Estimated by a model fitted to DFT

Within ML-predicted HSE, Si on N's site next to Y on Ga's site in wurtzite GaN (P63mc) is found to have a pair binding energy for neutral defects (energy released on pairing) of -0.05 eV.
Within ML-predicted HSE, C on O's site next to interstitial K in monoclinic HfO2 (P21/c) is found to have a pair binding energy for (C_O–K_i)^4+ from C_O^3+ + K_i^1+ (energy released on pairing) of -0.4 eV.
Within ML-estimated HSE, O on N's site next to interstitial Fe in wurtzite AlN (P63mc) is found to have a pair binding energy for (O_N–Fe_i)^3+ from O_N^1+ + Fe_i^2+ (energy released on pairing) of -1.48 eV.
The (Zn_Si–Cl_i) defect complex in diamond cubic Si (Fd-3m) was studied in estimated HSE, where its pair binding energy for (Zn_Si–Cl_i)^1- from Zn_Si^2- + Cl_i^1+ (energy released on pairing) equals 1.51 eV.
Fe on Al's site next to Fe on Al's site in alpha-Al2O3 (R-3c) was studied in ML-HSE, where its pair binding energy for neutral defects (energy released on pairing) equals 0.29 eV.
Within ML-predicted HSE, Cu on Zr's site next to La on Zr's site in monoclinic ZrO2 (P21/c) is found to have a pair binding energy for Fermi level at the conduction band minimum (energy released on pairing) of -0.1 eV.
Within surrogate HSE, B on Zn's site next to Ca on Zn's site in wurtzite ZnO (P63mc) is found to have a pair binding energy for neutral defects (energy released on pairing) of 0.29 eV.
The (Ni_Ga–O_i) defect complex in beta-Ga2O3 was studied in surrogate HSE, where its pair binding energy for (Ni_Ga–O_i)^0 from Ni_Ga^0 + O_i^0 (energy released on pairing) equals 0.85 eV.
Within ML-predicted HSE, the (Li_Si–Li_i) defect complex in alpha-quartz SiO2 (P3221) is found to have a pair binding energy for Fermi level in the middle of the gap (energy released on pairing) of 3.38 eV.
Within ML-estimated HSE, the (F_P–Se_P) defect complex in zinc-blende InP is found to have a pair binding energy for neutral defects (energy released on pairing) of 0.48 eV.
Within ML-HSE, the (Al_Ce–Ga_O) defect complex in fluorite CeO2 is found to have a pair binding energy for (Al_Ce–Ga_O)^1- from Al_Ce^1- + Ga_O^0 (energy released on pairing) of 1.66 eV.
Within surrogate HSE, the (In_Ga–C_i) defect complex in zinc-blende GaSb is found to have a pair binding energy for Fermi level at the conduction band minimum (energy released on pairing) of 0.13 eV.
The (Cl_O–W_Cu) defect complex in cuprite (Cu2O) was studied in estimated HSE, where its pair binding energy for (Cl_O–W_Cu)^1- from Cl_O^1- + W_Cu^0 (energy released on pairing) equals 0.51 eV.
The (Fe_Y–Zn_Y) defect complex in C-type Y2O3 was studied in ML-HSE, where its pair binding energy for (Fe_Y–Zn_Y)^0 from Fe_Y^0 + Zn_Y^0 (energy released on pairing) equals 0.7 eV.
The (P_C–Cu_i) defect complex in 4H-SiC was studied in ML-HSE, where its pair binding energy for Fermi level at the valence band maximum (energy released on pairing) equals -0.32 eV.
Within ML-HSE, the (Li_Cd–O_i) defect complex in zinc-blende CdTe (F-43m) is found to have a pair binding energy for (Li_Cd–O_i)^0 from Li_Cd^1- + O_i^1+ (energy released on pairing) of 0.66 eV.
Within ML-predicted HSE, the (In_Ge–Si_Ge) defect complex in diamond-cubic Ge (Fd-3m) is found to have a pair binding energy for neutral defects (energy released on pairing) of 0 eV.
K on Hf's site next to Na on Hf's site in HfSiO4 (I41/amd) was studied in ML-estimated HSE, where its pair binding energy for Fermi level at the conduction band minimum (energy released on pairing) equals -2.1 eV.
The (Sc_B–V_As) defect complex in cubic BAs (F-43m) was studied in surrogate HSE, where its pair binding energy for (Sc_B–V_As)^1+ from Sc_B^0 + V_As^1+ (energy released on pairing) equals 1.68 eV.
Within surrogate HSE, the (As_Ga–Sb_Ga) defect complex in zinc-blende GaAs (F-43m) is found to have a pair binding energy for neutral defects (energy released on pairing) of 0.32 eV.
The (V_N–F_i) defect complex in h-BN was studied in ML-HSE, where its pair binding energy for neutral defects (energy released on pairing) equals 5.94 eV.
Within estimated HSE, the (Hf_Mg–Co_i) defect complex in cubic magnesium oxide MgO (Fm-3m) is found to have a pair binding energy for (Hf_Mg–Co_i)^2+ from Hf_Mg^1+ + Co_i^1+ (energy released on pairing) of 0.08 eV.
Within ML-estimated HSE, the (F_S–Zn_Mo) defect complex in 2H-MoS2 is found to have a pair binding energy for (F_S–Zn_Mo)^2- from F_S^0 + Zn_Mo^2- (energy released on pairing) of 1.57 eV.
The (Be_In–Mo_In) defect complex in cubic In2O3 was studied in ML-HSE, where its pair binding energy for Fermi level in the middle of the gap (energy released on pairing) equals 1.49 eV.
The (Be_C–Na_i) defect complex in cubic diamond (C) was studied in ML-HSE, where its pair binding energy for (Be_C–Na_i)^1+ from Be_C^0 + Na_i^1+ (energy released on pairing) equals 1.81 eV.
Interstitial C next to interstitial H in HfZrO4 (Pc) (an ordered alloy) was studied in ML-HSE, where its pair binding energy for Fermi level at the host's own trapped hole's level (energy released on pairing) equals -0.3 eV.
Within ML-predicted HSE, aluminum incorporated on the tungsten sublattice paired with vanadium in an interstitial position in tungstenite (WS2) (P63/mmc) is found to have a pair binding energy for (Al_W–vanadium_i)^1- from Al_W^2- + vanadium_i^1+ (energy released on pairing) of 2.67 eV.
Within surrogate HSE, the (Br_F–Y_Ca) defect complex in cubic CaF2 is found to have a pair binding energy for (Br_F–Y_Ca)^1- from Br_F^0 + Y_Ca^1- (energy released on pairing) of 0.86 eV.
The (W_In–Zr_Zn) defect complex in monoclinic indium gallium zinc oxide InGaZnO4 (P2/m) (chemically ordered alloy) was studied in surrogate HSE, where its pair binding energy for Fermi level in the middle of the gap (energy released on pairing) equals -1.39 eV.
The (Br_N–In_Si) defect complex in beta-Si3N4 was studied in surrogate HSE, where its pair binding energy for (Br_N–In_Si)^1- from Br_N^0 + In_Si^1- (energy released on pairing) equals 0.5 eV.
Within ML-HSE, the (In_Ti–Be_i) defect complex in anatase TiO2 is found to have a pair binding energy for (In_Ti–Be_i)^2+ from In_Ti^0 + Be_i^2+ (energy released on pairing) of 0.06 eV.
Within estimated HSE, the (V_Be–Na_i) defect complex in bromellite (BeO) is found to have a pair binding energy for Fermi level in the middle of the gap (energy released on pairing) of 3.01 eV.